# Surrogate-model predictions (not calculations)

Task: estimate the ML-HSE06 with spin–orbit coupling result for the junction between Ga0.875In0.125As and Al0.75In0.25As, coherently strained to (001)-oriented In0.125Ga0.875As (remark: this method failed a lab check).
Answer: valence-band edge of In0.125Ga0.875As above that of In0.25Al0.75As 0.38 eV

Q: What does ML-r²SCAN give for the (30-1) surface of Au6AlSe2 [C2]?
A: The γ_surf is 0.48 J m⁻².